{"compound": "amorphous 29.4Y2O3–52.9HfO2–17.6La2O3 (mol%)", "method": "ML-r2SCAN+rVV10", "remark": "a learned potential made the glass", "formation energy [eV/atom]": -3.8}
{"compound": "strontium nickel molybdate", "space_group": "No. 225", "system": "Sr vacancy migration, ion charge: 2, path: the easiest", "method": "ML-HSE06 on a learned potential's paths", "migration barrier [eV]": 3.3}